Approximate values from a learned model for known or invented materials:

## Ga2LaO6Y [C2, monoclinic]
ML-HSE06 results
estimated Eg^dir (with SOC): 5.2 eV

## Ca2F9HgRb3 [P-3m1, trigonal]
ML-HSE06 results
estimated Eg^dir (with SOC): 5.8 eV

## CaScTe4Y [P2/m, monoclinic]
ML-r2SCAN+rVV10 results
estimated Eg^dir (with SOC): 0.4 eV

## HgK2S2 [Ibam, orthorhombic]
ML-HSE06 results
estimated Eg^dir (with SOC): 2.8 eV